Task: estimate the ML-r2SCAN + spin-orbit coupling result for the potassium yttrium scandium oxide K₃Y₂ScO₆ (space group No. 12).
Answer: spin-orbit-induced spin splitting in the valence band 0.00 meV

Task: estimate the ML-r²SCAN result for the Zr-Zn-Ga-Sn compound Zr₄ZnGa₅Sn (space group No. 71).
Answer: reflectivity for light of wavelength 450 nm 51.6 %

Task: estimate the ML-HSE result for zinc-site chromium in lanthanum zinc aluminum sulfide La₃ZnAlS₇ (space group No. 173) (remark: further charges may be stable).
Answer: donor ionization energy (0/+1) 1.70 eV

Task: estimate the ML-r²SCAN result for EuP₃Se₄ (space group No. 6).
Answer: r2SCAN band gap before spin-orbit correction 0.28 eV

Q: What does ML-r²SCAN give for the Rh-Pt-Zn compound Rh₃Pt₅Zn₄ (space group No. 123)?
A: The DOS at EF is 0.598 per eV per atom.

Task: estimate the ML-r2SCAN+U+rVV10 result for the cesium thallium cobalt chloride CsTlCoCl₄ (space group No. 11).
Answer: maximum spin moment within an atomic sphere 2.55 μB

Task: estimate the ML-r2SCAN+U result for the mercury vanadium oxide Hg₂VO₃ (space group No. 71).
Answer: longitudinal wave speed cL 3.12 km/s

Task: estimate the ML-r²SCAN result for RbZn2AlO4 (space group I-42m) (at 300 K).
Answer: 4ph percentage of the scattering rate of heat-carrying modes 9.6

Q: What does ML-r²SCAN give for ScAuCu (space group Pnma)?
A: The RMS Fermi velocity is 5.15 ×10⁵ m/s.

Task: estimate the ML-r²SCAN result for CrSnZnGa (space group F-43m).
Answer: transport spin polarisation 12 %

Q: What does ML-r²SCAN give for the (411) surface of Pa3Sb4 (space group I-43d)?
A: The azimuthally averaged tensile surface stress is 0.98 N/m.

Task: estimate the ML-r2SCAN+rVV10 result for NiZr2As6 (space group C2/m).
Answer: real part of the dielectric constant at a wavelength of 633 nm 6.0